A fitted model's guesses for real and hypothetical materials (not calculations):

Crystal & Method & Remark & Unrelaxed work of separation [J m⁻²] \\
\hline
film of Sr₃Ir on a-ZrO₂ & ML-r2SCAN & a learned potential made the glass & 2.72 \\
film of Ti₃Pt on a-HfSiO₄ & ML-r2SCAN & a learned potential made the glass & 2.74 \\
film of AlLu on a-HfSiO₄ & ML-r2SCAN & a learned potential made the glass & 2.44 \\
film of LuV on a-SiO₂ & ML-r2SCAN & a learned potential made the glass & 2.85 \\
film of Mg₃Lu on a-SiO₂ & ML-r2SCAN & a learned potential made the glass & 1.52 \\
film of Mo₃Ca on a-HfO₂, with 7 O/nm² at the interface & ML-r2SCAN & a learned potential made the glass & 2.99 \\
film of AuRu on a-HfO₂ & ML-r2SCAN & a learned potential made the glass & 0.65 \\
NbW on amorphous SiO2 & ML-r2SCAN & a learned potential made the glass & 2.22 \\
Co3Tc on amorphous SiO2 & ML-r2SCAN & a learned potential made the glass & 1.04 \\
film of crystalline ScTa on a-ZrO₂ & ML-r2SCAN & a learned potential made the glass & 4.66 \\
film of crystalline Ta₃TiN₄ on a-HfSiO₄ & ML-r2SCAN & a learned potential made the glass & 0.62 \\
film of InSi on a-Al₂O₃ & ML-r2SCAN & a learned potential made the glass & 0.79 \\
film of crystalline Mo₃ZrN₄ on a-HfSiO₄, with 7 O/nm² at the interface & ML-r2SCAN & a learned potential made the glass & 2.38 \\
film of crystalline MoZrC₂ on a-Al₂O₃, with 2 O/nm² at the interface & ML-r2SCAN & a learned potential made the glass & 2.89 \\
film of CoPb on a-HfO₂, with 2 O/nm² at the interface & ML-r2SCAN & a learned potential made the glass & 0.99 \\
film of BeIn on a-SiO₂ & ML-r2SCAN & a learned potential made the glass & 0.41 \\